ML estimates for possibly hypothetical materials (not simulated directly)

formula & symmetry & theory & result \\
\hline
HfIrTi & P$\bar{6}$2m & ML-r²SCAN & elastic constant (C12) 154 GPa \\
TaNb$_4$Ge$_3$ & I422 & ML-r²SCAN & elastic constant (C66) 122 GPa \\
MgYGa3O7 & Cmm2 & ML-r²SCAN & predicted least direct gap slope with log volume -2.7 eV \\
Mg(C$_2$H$_3$O$_2$)$_2$·2H$_2$O & C2/c & ML-r2SCAN+rVV10 & distance to the next conduction band 0.0 eV \\
Li3TeI & P21 & ML-r2SCAN+rVV10 & density 3.4 g/cm³ \\
Rb$_2$TiCl$_5$F & I4mm & ML-r2SCAN+rVV10 shifted to the HSE06 gap & predicted onset above band gap 0.22 eV \\
La$_2$Pd$_5$Ag$_5$ & Pmmm & ML-r²SCAN & resistivity times mean free path along best axis 14 ×10⁻¹⁶ Ω m² \\
La$_6$InSb & P4/mmm & ML-r²SCAN & elastic constant (C66) 27 GPa \\
Y$_4$Nb$_2$O$_{11}$ & P2$_1$/c & ML-r2SCAN+U & volume 13 Å³/atom \\
Ba$_3$Ir$_4$Ga$_4$ & I$\bar{4}$3m & ML-r²SCAN & Debye temperature 238 K \\
Hg$_8$Al & I4/mmm & ML-r²SCAN & cohesive energy with spin-orbit coupling 1.7 eV/atom \\
YCuZn & P-62m & ML-r²SCAN & interband ε2 (0.5 eV) 83 \\
Ca$_2$CuIn & Cmcm & ML-r²SCAN & width of hyperbolic range 0.00 eV \\
Ga$_6$AgZn & P4/mmm & ML-r²SCAN & interband ε2 (1.5 eV) 40 \\
Cs$_2$CeO$_3$ & Cmcm & ML-r2SCAN+rVV10 shifted to the HSE06 gap & birefringence at long wavelengths 0.09 \\
CaZr$_3$Ag$_3$P$_7$ & P4/m & ML-r²SCAN & unscreened plasma energy of free electrons 3.3 eV \\